Estimates, from a fitted model

# ML-estimated band-gap energy [eV]; ML-estimated Debye temperature [K]; ML-estimated static permittivity; ML-estimated thermal conductivity κ [W/(m K)]
CNTS = 1.22 290 13.1 2.8
BiGdO11V2Yb2 = 3.30 370 15.4 2.6
Rb2PbN4 = 1.85 170 9.7 1.6
P2Se8SrZr = 1.66 190 12.8 0.9
Bi2MgSe4 = 0.59 190 72 0.9
CFO3PbRb = 4.30 230 18.9 0.9
Tb(BiO3)2 = 2.02 320 18.3 3.0
Al5KS8 = 3.67 310 9.3 2.1
Ga2Li2S6Si = 4.07 330 8.0 2.6
B3O10Pd4Y = 1.91 420 8.9 6.1
Co2Mg2O3Se2 = 1.12 320 12.3 5.6
MgSH5NIC2 = 3.86 220 4.63 1.7
Ba3Gd2S16Ta4 = 1.59 240 26.9 0.72
TiMn0.16Fe0.84O3 = 1.50 550 30.0 2.9
Ca2Sb0.05Ta0.95N3 = 2.69 400 17.8 3.9
AgEuGdS3 = 1.96 240 15.7 1.1
Ba0.3Sr0.7TiO3 = 3.35 480 589 4.3
Ca2O6TaY = 4.67 490 24.7 2.9
Ni0.06C4.94H4O4 = 4.01 290 3.11 3.7
ScSb3In2 = 0.37 200 23.8 14
Ba3GeSb2Te8 = 0.44 160 41.4 0.41
P63/mmc Ba1.01AgSb0.9P0.1 = 0.76 220 19.9 1.8
ErKTe3Zn = 1.75 160 12.3 1.0
iridium triiodide = 1.47 130 6.8 2.0